LaMo3(BO3)4 (R32); ML-r²SCAN+U shifted to the HSE06 gap; theoretical maximum power conversion efficiency of a 0.5 μm thick solar cell from direct absorption 0.2 %
hexagonal Ti(0001) on chalcopyrite AgAlTe₂(101); ML-r²SCAN+rVV10; shortest interatomic distance across the interface 2.62 angstrom
magnesium cadmium tin antimonide (MgCdSn₂Sb₄) (I4̄, tetragonal); ML-r²SCAN and r²SCAN+rVV10; lattice contribution to the permittivity ε_latt 1.87
intermetallic ScAg₃Pt₄ (R3̄m, rhombohedral); ML-DFT (r2SCAN); atomic volume 16.2 Å³ per atom
B₁₃H₉ClN₂O₂ (P2₁, monoclinic); ML-r²SCAN+rVV10; hole DOS mass mdh 9.4 m₀
CuPtAsS₂ (Cmc2₁, orthorhombic); ML-hybrid DFT (HSE06); estimated smallest direct gap including spin–orbit coupling (SOC) 0.84 eV
PrV₂SnP₄S₁₇ (P1̄, triclinic), at 300 K; ML-r²SCAN+rVV10; median free path of the heat carriers 23.1 nm
intermetallic TiV₈Mo₃ (P3m1, trigonal); ML-DFT (r2SCAN); absorption cross section per unit volume of a small sphere in water from 400 to 700 nm 9.1 μm²/μm³
Cs₁₂LaFe₅Sn₂O₁₇ (P2₁/m, monoclinic); ML-r²SCAN+U; magnetic energy difference ΔE = E_other − EFM (lowest-energy other order) -78 meV per magnetic atom
La3Pd2Ti4 (C2/m); ML-DFT (r2SCAN); spectral reflectance R(λ) at 550 nm 60.3 %
H₈C₂₉N₂₉ (I4̄m2, tetragonal); ML-DFT (r2SCAN); imaginary permittivity ε″ at 633 nm 0.4
strontium iridium oxide (SrIrO₃) (Pnma, orthorhombic); ML-DFT (r2SCAN); spectral reflectance R(λ) at 450 nm 28.5 %